Machine-learning estimates, not calculations

We ran ML-predicted r2SCAN+rVV10 on cubic MgPd(100)/B2 PrMg(100) and found that its ideal work of separation is 2.86 J/m^2.
We ran ML-predicted r2SCAN+rVV10 on cubic CsF(100)/tetragonal Ga2Te5(121) and found that its ideal work of separation is 0.24 J/m^2.
When orthorhombic BaAg2(112)/δ-Ni2Si(001) is calculated with ML-predicted r2SCAN+rVV10, the ideal work of separation is 2.24 J/m^2.
We ran ML-predicted r2SCAN+rVV10 on TiAl(101) on ZnO(11−20) (wurtzite structure) (remark: this method failed a lab check: a work of adhesion's change between two substrates) and found that its ideal work of separation is 2.64 J/m^2.
When CrB-type TaB(010)/hexagonal AuSn(10-10) is calculated with ML-predicted r2SCAN+rVV10, the ideal work of separation is 3.25 J/m^2.
When hexagonal TaB2(10-11)/orthorhombic YSi(010) is calculated with ML-predicted r2SCAN+rVV10, the ideal work of separation is 2.53 J/m^2.
When the Hf(0001)–CdF2(110) (fluorite type) interface is calculated with ML-predicted r2SCAN+rVV10 (remark: this method failed a lab check: a work of adhesion's change between two substrates), the ideal work of separation is 3.13 J/m^2.
When P-3m1 Ni2In3(0001) on Fm-3m Rb2PtCl6(111) is calculated with ML-predicted r2SCAN+rVV10 (remark: this method failed a lab check: work of separation), the ideal work of separation is 0.55 J/m^2.
We ran ML-predicted r2SCAN+rVV10 on the Y(0001)–ThO2(110) (fluorite type) interface (remark: this method failed a lab check: a work of adhesion's change between two substrates) and found that its ideal work of separation is 1.61 J/m^2.
When monoclinic CoGe(110)/tetragonal MoO2(001) is calculated with ML-predicted r2SCAN+rVV10, the ideal work of separation is 1.77 J/m^2.
When orthorhombic Cr3C2(001)/orthorhombic K2Se3(010) is calculated with ML-predicted r2SCAN+rVV10 (remark: this method failed a lab check: work of separation), the ideal work of separation is 2.82 J/m^2.
When WC-type ZrTe(10-10)/cubic RuAl(110) is calculated with ML-predicted r2SCAN+rVV10, the ideal work of separation is 1.64 J/m^2.
We ran ML-predicted r2SCAN+rVV10 on γ-AgI(110)/rhombohedral CuRhO2(10-14) and found that its ideal work of separation is 0.83 J/m^2.
When Fd-3m LiGa(110) on P63/mcm Y5Si3(10-10) is calculated with ML-predicted r2SCAN+rVV10, the ideal work of separation is 1.89 J/m^2.
When hexagonal Ti(10-10)/hexagonal Zr5Al3C(10-10) is calculated with ML-predicted r2SCAN+rVV10, the ideal work of separation is 3.81 J/m^2.
We ran ML-predicted r2SCAN+rVV10 on Au(001) on MoB2(01−12) (rhombohedral MoB2 structure) (remark: this method has passed no lab check, and failed one on pairs that react) and found that its ideal work of separation is 2.95 J/m^2.
We ran ML-predicted r2SCAN+rVV10 on rhombohedral RbTmO2(0001)/monoclinic YTaO4(010) and found that its ideal work of separation is 0.27 J/m^2.
When Fm-3m Ag(111) on Pm-3m TmAu(111) is calculated with ML-predicted r2SCAN+rVV10, the ideal work of separation is 2.2 J/m^2.
We ran ML-predicted r2SCAN+rVV10 on C40 TaGe2(10-11)/fcc Ag(110) and found that its ideal work of separation is 1.91 J/m^2.
We ran ML-predicted r2SCAN+rVV10 on P63/mmc Nb2GaC(0001) on Fm-3m SnTe(111) (remark: this method failed a lab check: work of separation) and found that its ideal work of separation is 2.92 J/m^2.
We ran ML-predicted r2SCAN+rVV10 on α-CdP2(100)/cubic GaN(110) and found that its ideal work of separation is 0.8 J/m^2.
We ran ML-predicted r2SCAN+rVV10 on hexagonal Ta2AlC(0001)/orthorhombic FeAl6(001) and found that its ideal work of separation is 4.25 J/m^2.
We ran ML-predicted r2SCAN+rVV10 on cubic SrHg(100)/PbFCl-type BaHCl(001) (remark: this method failed a lab check: work of separation) and found that its ideal work of separation is 0.3 J/m^2.
We ran ML-predicted r2SCAN+rVV10 on P42/mnm ZnSb2O6(101) on R-3c FeBO3(10-11) and found that its ideal work of separation is 1.62 J/m^2.
When TiO2(100) [P4_2/mnm]/cubic NaF(100) is calculated with ML-predicted r2SCAN+rVV10, the ideal work of separation is 0.21 J/m^2.
We ran ML-predicted r2SCAN+rVV10 on Pbcn MgNb2O6(100) on R-3 MnTiO3(01-12) and found that its ideal work of separation is 1.55 J/m^2.
When tetragonal NiSi3P4(100)/monoclinic YNbO4(010) is calculated with ML-predicted r2SCAN+rVV10, the ideal work of separation is 0.43 J/m^2.
When P4/mcc NbTe4(100) on Pm-3m SrTl(110) is calculated with ML-predicted r2SCAN+rVV10, the ideal work of separation is 1.14 J/m^2.
When tetragonal PrOCl(001)/orthorhombic PtF4(110) is calculated with ML-predicted r2SCAN+rVV10, the ideal work of separation is 0.97 J/m^2.
We ran ML-predicted r2SCAN+rVV10 on hexagonal VP(10-10)/CsCl-type NdCd(100) and found that its ideal work of separation is 2.54 J/m^2.
We ran ML-predicted r2SCAN+rVV10 on fcc Pt(110)/cubic GaP(100) (remark: this method failed a lab check: work of separation) and found that its ideal work of separation is 4.16 J/m^2.
We ran ML-predicted r2SCAN+rVV10 on 2H-AgAlO2(10-10)/cubic CsCl(110) and found that its ideal work of separation is 0.45 J/m^2.